Surrogate-model predictions

{"formula": "Nb5Te4(110)/YH2(111)", "xc": "ML-predicted r2SCAN+rVV10", "work of separation [J m-2]": 0.99}